Neural-network predictions:

With ML-r²SCAN+rVV10 with HSE06 band edges, we obtain for a hexagonal SrPd5(10-10)/tetragonal AgGaSe2(110) stack (remark: this method failed a lab check) a Schottky barrier Φ_n of 0.31 eV. Calculations on monoclinic LiPS2 [#15] with ML-r²SCAN yield a conduction-band effective mass of 0.53 m_e. With an ML model of a dielectric-dependent hybrid with spin–orbit coupling, we obtain for β-Al1.25Ga0.75O3/β-Al0.75In0.5Ga0.75O3 on β-Al0.75Ga1.25O3(−201) (remark: this method failed a lab check) a hole barrier from β-Al1.25Ga0.75O3 into β-Al0.75In0.5Ga0.75O3 of -0.66 eV. Calculations on trigonal Nb3MnLi3O7(11-20) [#156] with ML-r²SCAN+U yield a surface energy per unit area of 1.77 J m⁻². With ML-r²SCAN+rVV10 with HSE06 band edges, we obtain for Be on B's site in Tl3BSe3 [P21/m] (remark: further charges may be stable) a (0/-1) acceptor level above the valence band of 0.00 eV. With ML-HSE, we obtain for the point defect Ga_{P} in triclinic AgP15 [#2] (remark: further charges may be stable) a (+1/0) donor level above the valence band of 0.15 eV. Calculations on VReS4 [Pmma] with ML-r²SCAN and r²SCAN+rVV10 yield a total (electronic + ionic) dielectric constant of 12.8. With an ML model of a dielectric-dependent hybrid with spin–orbit coupling, we obtain for the PbTiO3–AgNbO3 heterointerface on BaSn0.5Ge0.5O3(001) (remark: this method failed a lab check) a hole barrier from PbTiO3 into AgNbO3 of 0.32 eV. Calculations on orthorhombic CrK3O3F3 [#20] with ML-HSE yield a predicted band-gap energy of 3.97 eV. With ML-r²SCAN on a learned potential's paths, we obtain for H migration by the interstitial mechanism in Ta2Ni9H10 [I4/m] (path: the easiest) a diffusion barrier of 0.68 eV. With ML-r²SCAN, we obtain for the neutral point defect V_{Ga} in orthorhombic Rh4PdSn4Ga3Sc3 [#42] (in the gallium-rich limit) an energy of formation of 1.62 eV. Calculations on amorphous Ni72Zr28 with ML-r²SCAN (remark: a learned potential made the glass) yield a formation energy per atom of -0.31 eV atom⁻¹. With ML-r²SCAN, we obtain for hexagonal InNb4C2N [#187] a predicted band-gap energy of 0.00 eV. Calculations on 42SiO2–35ZrO2–19HfO2–4TiO2 glass (mol%) with ML-r²SCAN+rVV10 (remark: a learned potential made the glass) yield a mass per unit volume of 4.69 g/cm³. Calculations on P21/c Ca3WO6(10-1) on R3m BaTiO3(11-20) with ML-r²SCAN+rVV10 (remark: this method failed a lab check) yield a work of separation of 2.60 J m⁻². Calculations on t-ZrO2(100) grown on cubic ThO2(110) with ML-r²SCAN+rVV10 with HSE06 band edges yield a hole barrier from ZrO2 into ThO2 of 0.12 eV.